These calculated values have been blurred a little, so none is exact

Compound, Symmetry, System, Method, Remark, Result
Ge-I, -, boron–aluminum complex (B_{Ge}–Al_{Ge}), approximate hybrid DFT (HSE06), -, "pair binding energy (Al_{Ge}¹⁻ + B_{Ge}¹⁻ ⇌ (Al_{Ge}–B_{Ge})²⁻, energy released on pairing) -0.51 eV"
rutile SnO₂, -, "migration of the antimony interstitial, +5 charge state", approximate hybrid DFT (HSE06), "In r2SCAN a form with the displaced host atom further from the guest, or the host further rearranged, lies up to 0.4 eV below the lowest compact form", migration energy along [0 0 1] 2.03 eV
alpha-quartz SiO2, P3221, Al on Si's site next to interstitial H, approximate hybrid DFT (HSE06), -, (1+/0) charge transition level above the VBM -0.05 eV
zircon-type HfSiO₄, -, "migration of the indium interstitial, +3 charge state", approximate hybrid DFT (HSE06), -, migration energy along [0 0 1] 0.47 eV
zinc blende GaAs, -, oxygen–copper complex (O_{As}–Cu_{Ga}), approximate hybrid DFT (HSE06), -, (0/1-) charge transition level below the CBM 1.23 eV
zinc blende GaP, -, vacancy–sulfur complex (V_{Ga}–S_{P}), approximate hybrid DFT (HSE06), v_Ga can rearrange into a lower defect, "pair binding energy (S_{P}¹⁺ + V_{Ga}¹⁻ ⇌ (S_{P}–V_{Ga})⁰, energy released on pairing) 1.25 eV"
diamond cubic Si, -, hydrogen–phosphorus complex (Hᵢ–P_{Si}), approximate hybrid DFT (HSE06), -, "pair binding energy (neutral defects, energy released on pairing) 1.51 eV"
monoclinic HfO₂, -, "migration of the silicon interstitial, +4 charge state", approximate hybrid DFT (HSE06), -, E_m in the (1 0 0) plane 2.38 eV